compound & space group & system & theory & result \\
\hline
ScRh2Au & Fm-3m, No. 225 & - & ML-r²SCAN & density of electronic states at εF 0.9 per eV per atom \\
Co3Ir2Ga6 & R-3c & - & ML-r²SCAN & 550 nm reflectance 51 % \\
ordered Mg0.5Cd0.5S & P3m1, No. 156 & - & ML-r²SCAN & polaron mass for electrons 0.26 m₀ \\
Sc4TaCo5 & P4/mmm & - & ML-r²SCAN & volumetric mass density 7.1 g/cm³ \\
Na2PdF6 & P63mc, No. 186 & at 300 kelvin & ML-r²SCAN & c-axis lattice thermal conductivity 1.2 W/m·K \\
Rh2Zn3Sn2 & Pnma & - & ML-r²SCAN & elastic tensor component C33 181 GPa \\
Ga2PtAl & Amm2, No. 38 & - & ML-r²SCAN & hydrostatic bulk modulus 118 GPa \\
Nb4ZnC2Ta & P-6m2, No. 187 & - & ML-r²SCAN & interband ε2 at 1.5 eV 29 \\
Sr3GeO(100) on NdAlO3(10-14) & - & - & ML-r2SCAN+rVV10 & minimum atom–atom distance between film and substrate 2.4 Å \\
VMoC & P3m1, No. 156 & - & ML-r²SCAN & solar energy absorption of an opaque layer 41 % \\
C8H18Cl4N2O4Ni & P21/c, No. 14 & - & ML-r2SCAN+rVV10 shifted to the HSE06 gap & birefringence at a wavelength of 589 nm 0.07 \\
MgPd3O6 & Cmmm, No. 65 & - & ML-r2SCAN shifted to the HSE06 gap & absorption threshold for vertical transitions at α = 1 μm⁻¹ 1.3 eV \\